Machine-learning estimates for real and hypothetical materials (not calculations).

[ML-DFT (r2SCAN)] Ca₂Cs₃H₅I₂ (011̄) in P1̄, triclinic, from the bulk band edges: E_vac − E_VBM = 4.4 eV
[ML-r²SCAN+rVV10] In₄SY₅ (210) in I4/m, tetragonal: work function Φ = 3.6 eV
[ML-r²SCAN with hybrid band edges] Ta₀.₆Al₀.₄O₂.₁/Si₃Ge interface (remark: a learned potential made the glass; this method failed a lab check): conduction band discontinuity (barrier for electrons) = 1.1 eV
[ML-r²SCAN+rVV10] Hg₂Se₃Zn (100) in Imm2, orthorhombic, from the bulk band edges: E_vac − E_VBM = 5.5 eV
[ML-r²SCAN+U] MnGe3O8 in P4/m: CBM effective mass = 5 mₑ
[ML-DFT (r2SCAN)] NaO₆PtReSc in P2₁/c, monoclinic: bulk elastic modulus = 169 GPa
[ML-r²SCAN, quasi-harmonic to first order] Ba2SiO4 in P21/c: r2SCAN-calculated average linear thermal expansivity at T = 300 K = 13 ppm/°C
[an ML model of a dielectric-dependent hybrid with spin–orbit coupling] KTa0.75Nb0.25O3/KNbO3 on La0.5Y0.5ScO3(001) (remark: this method failed a lab check): conduction band offset ΔEc (positive if lower in KTa₀.₇₅Nb₀.₂₅O₃) = -0.4 eV
[ML-DFT (r2SCAN)] AlAu₂Y₂ in P4₂/mnm, tetragonal, paired Au-on-Al and Al-on-Au antisites, charge: 0: site-exchange energy for two neighboring atoms = 1.0 eV
[ML-DFT (r2SCAN)] AlBr₃Na₃ (100) in Pm3̄m, cubic: Ead of F using r²SCAN = -1.9 eV
[ML-DFT (r2SCAN)] CsCuO₂ in C2/m, monoclinic: bulk elastic modulus = 33 GPa
[ML-r²SCAN+rVV10 with HSE06 band edges] CuC2N3 in Cmcm, Zn on Cu's site (remark: further charges may be stable): charge-state transition level (-/0) referenced to the VBM = 3.0 eV